Estimated by a model fitted to DFT

## cubic TaN(100)/LuN(100) junction
estimated r2SCAN+rVV10 results
remark: this method failed a lab check: work of separation
work of separation: 1.29 J/m²

## NbAs(001)/Cr₃C₂(001) junction
estimated r2SCAN+rVV10 results
work of separation: 4.47 J/m²

## ThO₂(110)/SrS(100) junction
estimated r2SCAN+rVV10 results
work of separation: 0.58 J/m²

## cubic NbN(100)/RuO₂(100) junction
estimated r2SCAN+rVV10 results
work of separation: 3.38 J/m²

## DyH₂(111)/Pd₂Si(0001) junction
estimated r2SCAN+rVV10 results
work of separation: 2.75 J/m²

## Fd-3m MgCu2(100) on R3m NiS(02-21)
estimated r2SCAN+rVV10 results
work of separation: 2.12 J/m²

## Ir(111) bonded to TeO₂(101)
estimated r2SCAN+rVV10 results
remark: this method failed a lab check: a work of adhesion's change between two substrates
work of separation: 0.87 J/m²

## I4/m Hf5Te4(100) on I4/mcm Nb5Ge3(101)
estimated r2SCAN+rVV10 results
work of separation: 1.72 J/m²

## Pm-3m TaIr3(111) on Pm-3m PaIr3(100)
estimated r2SCAN+rVV10 results
work of separation: 5.06 J/m²

## Ba(110) bonded to HfSi₂(101)
estimated r2SCAN+rVV10 results
remark: this method has passed no lab check, and failed one on pairs that react
work of separation: 1.79 J/m²

## LaGa₂(0001)/Pt₃Ge₂(001) junction
estimated r2SCAN+rVV10 results
work of separation: 2.77 J/m²

## Sr(111) bonded to V-terminated V₃Si(111)
estimated r2SCAN+rVV10 results
remark: this method has passed no lab check, and failed one on pairs that react
work of separation: 1.66 J/m²

## I4/mmm Pt2Si(100) on R-3m BaGeF6(01-12)
estimated r2SCAN+rVV10 results
remark: this method failed a lab check: work of separation
work of separation: 0.5 J/m²

## P21212 Pd7Se4(100) on Pmc21 AlGaN2(100) [wurtzite (11-20)]
estimated r2SCAN+rVV10 results
remark: this method failed a lab check: work of separation
work of separation: 1.7 J/m²

## hexagonal Co(101̄1)/Al(111) junction
estimated r2SCAN+rVV10 results
work of separation: 4.19 J/m²

## SrNbO₃(010)/tetragonal HfO₂(001) junction
estimated r2SCAN+rVV10 results
remark: this method failed a lab check: work of separation
work of separation: 1.47 J/m²

## Fm-3m KF(100) on Fm-3m Cs2PbCl6(100)
estimated r2SCAN+rVV10 results
work of separation: 0.17 J/m²

## TiN(100)/Be(0001) junction
estimated r2SCAN+rVV10 results
work of separation: 1.62 J/m²

## Rh(111)/Ti₅Si₃(0001) junction
estimated r2SCAN+rVV10 results
work of separation: 5.76 J/m²

## Pt₆Si₅(001)/B₆As(011̄2) junction
estimated r2SCAN+rVV10 results
remark: this method failed a lab check: work of separation
work of separation: 2.84 J/m²

## fcc Co(111)/CaMg₂Sb₂(0001) junction
estimated r2SCAN+rVV10 results
remark: this method failed a lab check: work of separation
work of separation: 1.68 J/m²

## Mn₃Ga(001)/CrB(010) junction
estimated r2SCAN+rVV10 results
work of separation: 4.62 J/m²

## ZrN(100)/SnSe₂(0001) junction
estimated r2SCAN+rVV10 results
remark: this method failed a lab check: work of separation
work of separation: 1.55 J/m²

## Nb₃B₂(110)/IrO₂(100) junction
estimated r2SCAN+rVV10 results
work of separation: 5.68 J/m²